glassy (SnO2)0.734(Ga2O3)0.165(In2O3)0.101 by ML-r2SCAN+rVV10 (remark: a learned potential made the glass) => Young's modulus 127 GPa
glassy Si0.63Zr0.15Mg0.12La0.1O1.156N0.449 by ML-r2SCAN+rVV10 (remark: a learned potential made the glass) => Young's modulus 113 GPa
non-crystalline Ta-Li-O-N (cation ratio Ta:Li = 69:31, N/(N+O) = 0.4) by ML-r2SCAN+rVV10 (remark: a learned potential made the glass) => Young's modulus 117 GPa
amorphous B34Al30Si23Y13 oxynitride with 27% N by ML-r2SCAN+rVV10 (remark: a learned potential made the glass) => Young's modulus 108 GPa
glassy Ga35Ag24Se41 by ML-r2SCAN+rVV10 (remark: a learned potential made the glass) => Young's modulus 46.0 GPa
glassy (SnO2)0.82(SiO2)0.18 by ML-r2SCAN+rVV10 (remark: a learned potential made the glass) => Young's modulus 110 GPa
glassy La0.78Al0.22O0.6N0.6 by ML-r2SCAN+rVV10 (remark: a learned potential made the glass) => Young's modulus 77 GPa
amorphous Co41Ni51Sr8 by ML-r2SCAN (remark: a learned potential made the glass; the modulus is about 15% above a fully relaxed glass's) => Young's modulus 101 GPa
amorphous Si70Zr30 oxynitride with 14% N by ML-r2SCAN+rVV10 (remark: a learned potential made the glass) => Young's modulus 92 GPa
amorphous Si79Mg21 oxide by ML-r2SCAN+rVV10 (remark: a learned potential made the glass) => Young's modulus 73 GPa
glassy (SiO2)0.824(P2O5)0.099(PbO)0.077 by ML-r2SCAN+rVV10 (remark: a learned potential made the glass) => Young's modulus 56 GPa
glassy Ca42Sb29Te29 by ML-r2SCAN+rVV10 (remark: a learned potential made the glass) => Young's modulus 34.7 GPa